Zr4Si [I4/m] by ML-DFT (r2SCAN) => resistivity times mean free path along best axis 12.7 ×10⁻¹⁶ Ω m²
WRh4Pt4 [I4/mmm] by ML-DFT (r2SCAN) => resistivity times mean free path along best axis 7.2 ×10⁻¹⁶ Ω m²